{"compound": "Y4ScS3", "space_group": "Cmcm", "method": "ML-DFT-r2SCAN", "elastic constant (C33) [GPa]": 141}
{"compound": "BPaO₄", "space_group": "Pnma", "method": "ML-r2SCAN+rVV10", "elastic constant (C33) [GPa]": 210}
{"compound": "Ba₂La₂Cr₄O₁₁", "space_group": "Cmmm", "method": "ML-r2SCAN+U", "elastic constant (C33) [GPa]": 292}
{"compound": "Sc₆In₂N", "space_group": "P4/mmm", "method": "ML-DFT-r2SCAN", "elastic constant (C33) [GPa]": 148}
{"compound": "Mg2ZnTe3", "space_group": "Cc", "method": "ML-DFT-r2SCAN", "elastic constant (C33) [GPa]": 70}
{"compound": "Ca3Pd3Cu", "space_group": "Imm2", "method": "ML-DFT-r2SCAN", "elastic constant (C33) [GPa]": 95}
{"compound": "SrNdMo₄H₃O₁₁", "space_group": "C2/m", "method": "ML-DFT-r2SCAN", "elastic constant (C33) [GPa]": 247}
{"compound": "SrIrPdAl2", "space_group": "P4/nmm", "method": "ML-DFT-r2SCAN", "elastic constant (C33) [GPa]": 138}
{"compound": "Y5IrAu4", "space_group": "P4/mmm", "method": "ML-DFT-r2SCAN", "elastic constant (C33) [GPa]": 144}
{"compound": "Se₂PdGa₂", "space_group": "P4/mbm", "method": "ML-DFT-r2SCAN", "elastic constant (C33) [GPa]": 110}
{"compound": "CaSc₂Zn₆", "space_group": "P6/mmm", "method": "ML-DFT-r2SCAN", "elastic constant (C33) [GPa]": 93}
{"compound": "FeCoAl", "space_group": "P3̄m1", "method": "ML-DFT-r2SCAN", "elastic constant (C33) [GPa]": 349}
{"compound": "Ca₂Zn₇GaP₅O₂₃", "space_group": "P1̄", "method": "ML-DFT-r2SCAN", "elastic constant (C33) [GPa]": 156}
{"compound": "Y₂RuPd", "space_group": "P4/mmm", "method": "ML-DFT-r2SCAN", "elastic constant (C33) [GPa]": 181}
{"compound": "MgAl₅Au₄", "space_group": "P2₁", "method": "ML-DFT-r2SCAN", "elastic constant (C33) [GPa]": 161}
{"compound": "TiCu₂Si₃BH₂", "space_group": "Pmmm", "method": "ML-DFT-r2SCAN", "elastic constant (C33) [GPa]": 211}
{"compound": "Y₄GaPTe₂", "space_group": "P2/m", "method": "ML-r2SCAN+rVV10", "elastic constant (C33) [GPa]": 109}
{"compound": "Sr2CdPd4Zn3", "space_group": "P-4m2", "method": "ML-DFT-r2SCAN", "elastic constant (C33) [GPa]": 107}
{"compound": "La₃Hf₈ZrPd₂Pt₆", "space_group": "P6̄", "method": "ML-DFT-r2SCAN", "elastic constant (C33) [GPa]": 174}
{"compound": "Sc₈Ti₂SO₈", "space_group": "P6₃/mmc", "method": "ML-DFT-r2SCAN", "elastic constant (C33) [GPa]": 297}
{"compound": "As₇H₆SOF₆", "space_group": "P2₁", "method": "ML-r2SCAN+rVV10", "elastic constant (C33) [GPa]": 18}
{"compound": "Sc2ZrGe5Te", "space_group": "Pmmn", "method": "ML-DFT-r2SCAN", "elastic constant (C33) [GPa]": 115}
{"compound": "Ca2Pt2Zn3", "space_group": "C2/m", "method": "ML-DFT-r2SCAN", "elastic constant (C33) [GPa]": 119}
{"compound": "Zr₁₀Al₂Co₃Rh₁₀", "space_group": "P4̄m2", "method": "ML-DFT-r2SCAN", "elastic constant (C33) [GPa]": 242}